Approximate values from a learned model for possibly hypothetical materials (not first-principles results):

1. orthorhombic MgN2PtSc5Sn (No. 38): ML-r²SCAN enthalpy of formation -1.28 eV per atom
2. film of Ir(001) on Ca-ended CaTiO3(010): ML-r2SCAN+rVV10 with HSE06 band edges n-type SBH 1.22 eV
3. non-crystalline Ni–Al–B (78 at.% Ni, 10 at.% Al and 12 at.% B): ML-r²SCAN (remark: a learned potential made the glass) formation energy E_f -0.13 eV per atom
4. β-Al0.25In0.25Ga1.5O3/β-Al0.75In0.5Ga0.75O3 on a (−201) β-In0.25Ga1.75O3 substrate: an ML model of a dielectric-dependent hybrid + SOC (remark: this method failed a lab check) Ev(first layer) - Ev(second layer) -0.13 eV
5. monolayer MoSSe (S side down)/HfTe2 interface: ML-r2SCAN+rVV10 rigid work of separation 0.26 J/m2
6. cubic LiBr(100)/cubic PbSe(111) interface: ML-r2SCAN+rVV10 (remark: this method failed a lab check) work of separation 0.20 J/m2
7. orthorhombic InIr2Os (No. 40): ML-r²SCAN estimated energy gap 0.00 eV
8. monoclinic B2Br10Cl2Cr2MoRb2 (No. 15): ML-r2SCAN+U+rVV10 CBM effective mass 8.3 m_0
9. monoclinic In3Li5Nb5Rh5Tl2 (No. 5): ML-HSE06 estimated energy gap 1.09 eV
10. film of Au(111) on KCl(110): ML-r2SCAN+rVV10 (remark: this method failed a lab check) work of separation 0.41 J/m2
11. tetragonal HgLiPS4 (No. 82): ML-r²SCAN static relative permittivity 11.2
12. glassy Nb–Ge–Te (29 at.% Nb, 42 at.% Ge and 29 at.% Te): ML-r2SCAN+rVV10 (remark: a learned potential made the glass) density 6.17 g/cm³
13. tetragonal Hf2O2Sn (No. 139): ML-r2SCAN+rVV10 shear modulus 56 GPa
14. orthorhombic Mn4Rh2Y5(101) (No. 55): ML-RPBE adsorption energy of atomic hydrogen at the GGA-RPBE level -0.78 eV
15. amorphous Y49Si40Ti11 oxide: ML-r²SCAN (remark: a learned potential made the glass) energy of formation -3.39 eV per atom
16. amorphous Si12Se73S15: an ML model of a learned potential density 3.42 g/cm³
17. cadmium silicon phosphide chalcopyrite, arsenic on the silicon site: ML-HSE06 (remark: further charges may be stable) (1+/0) defect level above the top of the valence band 1.57 eV
18. cubic GePd4Sc2(210) (No. 215): ML-r²SCAN E_surf 1.40 J/m2
19. monolayer MoSe2 on TiS2: ML-r2SCAN+rVV10 with HSE06 band edges (remark: this method failed a lab check) n-type SBH 1.73 eV
20. amorphous Hf81Al19 oxynitride with 50% N: ML-r2SCAN+rVV10 (remark: a learned potential made the glass) density 9.11 g/cm³
21. tetragonal AgCuSnTe4Zn (No. 82), terbium on the silver site, under the most favorable growth conditions for the defect: ML-r2SCAN+rVV10 with HSE06 band edges (remark: further charges may be stable) ΔHf (EF = E_VBM + Eg/2) 2.46 eV
22. film of Os(0001) on MgTiO3(0001): ML-r2SCAN+rVV10 (remark: this method failed a lab check) work of separation 0.85 J/m2
23. cubic Ag3Sb (No. 221): ML-r2SCAN+rVV10 plasma energy 7.12 eV
24. AlAsSb (Sb fraction 0.6875)/In0.8125Ga0.1875As0.5P0.5 on a (001) GaAs substrate: ML-HSE06 + SOC (remark: this method failed a lab check) Ec(second layer) - Ec(first layer) -0.32 eV
25. hexagonal Br9KRb2Rh2 (No. 194): ML-HSE06 estimated energy gap 2.50 eV
26. monolayer WS2/Mo(110) interface: ML-r2SCAN+rVV10 rigid work of separation 1.61 J/m2
27. foordite (tin niobate), indium on the tin site: ML-r2SCAN with HSE06 band edges (remark: further charges may be stable) (1+/0) defect level above the top of the valence band 0.97 eV
28. monoclinic Ba2CaCdF12H4 (No. 15): ML-r²SCAN CBM effective mass 0.68 m_0
29. rhombohedral Am3O3S (No. 148), vacancy-mediated oxygen self-diffusion, path: the easiest: ML-r2SCAN on a learned potential's paths activation barrier for hopping 1.09 eV
30. glassy YSiOx (Y:Si = 74:26): ML-r²SCAN (remark: a learned potential made the glass) static relative permittivity εr 14.8
31. CoIr on amorphous ZrO2 with 2 O/nm² between them: ML-r²SCAN (remark: a learned potential made the glass) unrelaxed work of adhesion 2.29 J/m2
32. RbMn2Sb3Cl2O10 (P-1): ML-r²SCAN hole eff. mass 8.7 m_0